The (201) surface plane of BiBaPd in P4/nmm was studied in ML-r²SCAN+rVV10, where its surface formation energy equals 0.64 J m-2.
Within ML-r²SCAN+rVV10, the platinum(100)/CoGa(111) interface, lattice match 3 (remark: this method failed a lab check) is found to have a work per unit area to separate the interface into two free surfaces of 4.61 J m-2.
P4/nmm BaZrN2(001) on I41/amd TiO2(101) was studied in ML-r²SCAN+rVV10 with HSE06 band edges, where its valence band offset (BaZrN$_{2}$ relative to TiO$_{2}$) equals 3.03 eV.
Within ML-r²SCAN+rVV10, Cmcm BaPd(010) on P-3m1 Sb2Te(0001) (remark: this method failed a lab check) is found to have a work per unit area to separate the interface into two free surfaces of 0.97 J m-2.
MoNbBa$_{2}$O$_{6}$ in C2/m was studied in ML-r²SCAN+U, where its estimated band-gap energy equals 1.45 eV.
The (001) surface plane of CrP$_{2}$O$_{8}$ in C2/c (from the bulk band edges) was studied in ML-hybrid DFT (HSE06), where its ionisation energy equals 9.93 eV.
Within ML-hybrid DFT (HSE06), Au4BeZn3 in I4/mmm is found to have an estimated band-gap energy of 0.00 eV.
Within ML-r²SCAN with HSE06 band edges, the interface between osmium and F-terminated diamond(001) (remark: this method failed a lab check) is found to have a Schottky barrier Φ$_{n}$ of 2.01 eV.